{"compound": "Ni₉Cr₂Ta₂Li₄O₂₂", "space_group": "P1̄", "method": "ML-r2SCAN meta-GGA", "hole-polaron binding energy Eb [meV]": 167}
{"compound": "SbNS", "space_group": "P3̄", "method": "ML-r2SCAN meta-GGA", "hole-polaron binding energy Eb [meV]": 48}
{"compound": "VS3", "space_group": "P21/m", "method": "ML-r2SCAN+rVV10 and r2SCAN", "hole-polaron binding energy Eb [meV]": 7.7}
{"compound": "SnCuO₃", "space_group": "P1̄", "method": "ML-r2SCAN meta-GGA", "hole-polaron binding energy Eb [meV]": 208}
{"compound": "Zn3CuO4", "space_group": "Pmn21", "method": "ML-r2SCAN meta-GGA", "hole-polaron binding energy Eb [meV]": 143}
{"compound": "ordered Ba₀.₅Ca₂.₅MgZrSe₆", "space_group": "C2/m", "method": "ML-r2SCAN+rVV10 and r2SCAN", "hole-polaron binding energy Eb [meV]": 57}
{"compound": "ordered WSe₀.₅S₁.₅", "space_group": "Fddd", "method": "ML-r2SCAN+rVV10 and r2SCAN", "hole-polaron binding energy Eb [meV]": 0.39}
{"compound": "TiCaN₂", "space_group": "R3̄m", "method": "ML-r2SCAN meta-GGA", "hole-polaron binding energy Eb [meV]": 60}